Estimates, from a fitted model

# ML-estimated thermal conductivity [W/(m K)]; ML-estimated Debye temperature [K]
Ge<sub>2</sub>Sm<sub>2</sub>Se<sub>5</sub>, 0.8 234
cubic PtCeSr<sub>2</sub>O<sub>6</sub> (Fm-3m), 2.9 353
BAuO<sub>2</sub>F<sub>4</sub>, 2.4 194
RuAlBa<sub>4</sub>O<sub>8</sub>, 1.5 339
Ba2RuS4, 0.9 231
Fe<sub>4</sub>NiP<sub>12</sub>, 14 680
I4/mcm RbInTe2, 0.9 142
BiCl2.95Br0.05, 0.53 153
HAsPb<sub>2</sub>F<sub>10</sub>, 0.64 211
Bi<sub>2</sub>Rb<sub>3</sub>Sb<sub>2</sub>I<sub>6</sub>Cl<sub>13</sub>, 0.36 120
Rb<sub>3</sub>PS<sub>4</sub>, 0.9 169
In<sub>2</sub>BaGeS<sub>6</sub>, 0.8 237
EuNaSeCl, 1.8 225
KSbTe<sub>2</sub>, 0.80 163
Sc2Nb2CdGeO11, 1.9 474
Pd<sub>2</sub>Eu<sub>2</sub>O<sub>7</sub>, 5.4 400